Machine-learning estimates, not calculations

{"formula": "hexagonal SrPd5 (10-10)/CsCl-type LiTl (100) interface", "xc": "ML-r2SCAN+rVV10", "work of separation [J/m²]": 2.76}
{"formula": "hexagonal WC (10-11)/orthorhombic CsO (010) interface", "xc": "ML-r2SCAN+rVV10", "remark": "this method failed a lab check: work of separation", "work of separation [J/m²]": 2.35}